Approximate values: calculated results with some random noise added.

The entry for V$_{\mathrm{O}}$–H$_{\mathrm{i}}$ in zircon (ZrSiO$_4$) records the approximate HSE06 pairing energy (neutral pair from neutral constituents, > 0 is attractive) as 2.33 eV.
As for Mg migration by the interstitial mechanism in InGaZnO4 (P2/m, ordered crystalline, charge +2), the E$_m$ along [0 1 0] with approximate HSE06 comes out at about 0.73 eV.
Question: For C$_{\mathrm{O}}$ in monoclinic HfO$_2$ (No. 14), what is the (3+/+) transition level above the valence band in approximate r2SCAN? Answer: 2.3 eV.
At the approximate HSE06 level, the (+/-) transition level below the conduction band for Li on Al's site next to Y on Al's site in wurtzite AlN (P63mc) (remark: the host may rearrange around Li_Al–Y_Al(+1)) is about 4.36 eV.
What does approximate r2SCAN with HSE06 band edges give for the E$_c$ − E$_F$ at the interface of the ScAu/CdZnTe$_2$(110) interface (remark: this method failed its lab check)? about 0.2 eV.
For N$_{\mathrm{O}}$–H$_{\mathrm{i}}$ in rhombohedral LaAlO$_3$ (remark: the host may rearrange around N_O–H_i(+2)), the (4+/2+) transition level above the valence band at the approximate r2SCAN level of theory is -0.1 eV.
For the minimum computed energy of the pair at 4.43 Å relative to the pair at its shortest separation (total charge -2) of N$_{\mathrm{O}}$–Sc$_{\mathrm{Hf}}$ in HfZrO$_4$ (No. 7, an ordered alloy), approximate r2SCAN yields about -0.5 eV.
Property: energy change on moving the impurity from the main interface site to the Ga site in the bulk of GaAs; system: Zn in place of Ga or In at the interface of In0.25Ga0.75As on GaAs(001) (1.56×10¹⁴ per cm²); approximate r2SCAN value: about 0.14 eV.
For 1L-ZrSe$_3$/1L-InSe (remark: this method failed a lab check: barrier for holes), we find the approximate r2SCAN+rVV10 with HSE06 band edges hole barrier from InSe into ZrSe$_3$ to be -0.91 eV.
Our approximate r2SCAN (Ansatz, unrelaxed, k points: 4) estimate of the segregation energy relative to the bulk for a-Ti$_{0.33}$(Si,Ge)0.67/Si$_{0.5}$Ge$_{0.5}$ contact sample 2 with Ga incorporated on Ge site 3 (layer 1, neighbouring atoms: 1 Ti, 2 Ge, 1 Si) is about 0.05 eV.
Next is N$_{\mathrm{O}}$–V$_{\mathrm{Mg}}$ in MgO (remark: N_O–v_Mg can rearrange into a lower defect), where approximate HSE06 puts the pairing energy (neutral pair from neutral constituents, > 0 is attractive) at about 2.31 eV.
